All values below are estimates from a machine-learned model of what the named method would give, not calculations or measurements. Some random noise has been added.

Our ML-estimated HSE06 hybrid DFT estimate of the binding energy of the complex (neutral pair from neutral constituents, energy released on pairing) for a vacancy of Al next to interstitial Fe in wurtzite AlN (P63mc) is 9.10 eV.
In the case of Cl on O's site next to F on O's site in hexagonal La2O3 (P-3m1), the complex binding energy (energy released on pairing) for neutral pair from neutral constituents from ML-estimated HSE06 hybrid DFT is 0.9 eV.
ML-estimated HSE06 hybrid DFT predicts the pair binding energy (neutral pair from neutral constituents, positive means attraction) for the Ti_Ga-Cr_i associate in monoclinic Ga2O3 to be about 0.63 eV.
Entry for a tantalum–tungsten defect pair (Ta_i–W_i) in hexagonal lanthanum oxide (#164): ML-estimated HSE06 hybrid DFT complex binding energy (neutral defects, positive if bound) = 1.45 eV.
ML-estimated HSE06 hybrid DFT complex binding energy (isolated defects minus complex) for neutral defects for a complex of an arsenic-site vacancy and gallium-site rhenium in cubic GaAs: 1.1 eV.
The ML-estimated HSE06 hybrid DFT data give the binding energy (neutral pair from neutral constituents, energy released on pairing) for Si replacing Zn neighboring Ru at an interstitial site (Si_Zn–Ruᵢ) in ZnO as 0.2 eV.
Note that the ML-estimated HSE06 hybrid DFT binding energy Eb (neutral pair from neutral constituents, positive = bound) for a complex of substitutional bismuth on the sulfur site and a zinc interstitial in 2H-MoS2 (P63/mmc) is 0.50 eV.
